Estimates for ideal, clean interfaces

| formula | functional | work per unit area to separate the interface into two free surfaces [J/m2] |
|---|---|---|
| MgO(100) on BaZnF₄(010) | ML-estimated r2SCAN+rVV10 | 0.4 |